formula	space group	theory	remark	result
tetragonal Sr2ScPd4Ga3	P-4m2	ML-r2SCAN	-	resistivity times mean free path along worst axis 39 ×10⁻¹⁶ Ω m²
Zr2MnRu	Fm-3m	ML-r2SCAN	-	reflectance (450 nm) 48 %
rhombohedral Mg2Rh3Sn2	R3m	ML-r2SCAN	-	reflectance (650 nm) 59 %
rhombohedral YCuAl4Ge2	R-3m	ML-r2SCAN	-	longitudinal sound speed 6.2 km/s
rhombohedral Cu2MgCr4S8	R-3m	ML-r2SCAN	-	gap slope with pressure 1 meV/GPa
orthorhombic CsTmSnO4	P2_12_12_1	ML-r2SCAN+rVV10	-	elastic constant (C66) 40 GPa
Zr0.75Zn0.25Ox glass	-	ML-r2SCAN+rVV10	a learned potential made the glass	mean coordination of the cations 6.0
La3CeMg3Al9Hg3	Cm	ML-r2SCAN	-	Debye temperature 313 K
hexagonal LuAuSn	P-62m	ML-r2SCAN	-	lowest plasma frequency 1.5 eV
triclinic NiY(SbO3)2	P-1	ML-r2SCAN+U	-	distance to the next conduction band of its spin 0.6 eV
tetragonal AgAlSe2 (110)/wurtzite-derived Mg2PN3 (100) interface	-	ML-r2SCAN+rVV10	-	interface dipole 2.3 eV
orthorhombic La3Ir2Sc	Pnma	ML-r2SCAN	-	states at Fermi level 0.9 per eV per atom